These calculated values have been blurred a little, so none is exact

formula  symmetry  system  functional  association energy for B$_{\mathrm{Si}}^{-1}$ + O$_{\mathrm{N}}^{-1}$ ⇌ (B$_{\mathrm{Si}}$–O$_{\mathrm{N}}$)$^{-2}$ (positive = bound) [eV]
Si2N2O  Cmc21  B on Si's site next to O on N's site  approximate HSE06  -0.23